Predictions of a model fitted to DFT for materials that may not exist (not first-principles results).

We ran ML-r²SCAN+rVV10 on TiSnSe$_{4}$ (space group C2/m) (remark: without LO-TO splitting) and found that its top zone-centre optical mode is 280 1/cm.

When a (31$\bar{4}$)-oriented Li$_{4}$NbC$_{4}$O$_{9}$ surface (space group C2/c) is calculated with ML-r²SCAN+U, the surface formation energy is 0.42 J m-2.

We ran ML-r²SCAN+rVV10 on monolayer ZrNCl on Cu(110) and found that its unrelaxed work of separation W$_{sep}$ is 0.51 J m-2.

When an a-Si$_{0.9}$Al$_{0.1}$O$_{1.67}$N$_{0.19}$/4H-SiC gate stack is calculated with ML-r²SCAN with hybrid band edges (remark: a learned potential made the glass; this method failed a lab check), the conduction band offset of Si$_{0.9}$Al$_{0.1}$O$_{1.67}$N$_{0.19}$ with respect to 4H-SiC is 2.67 eV.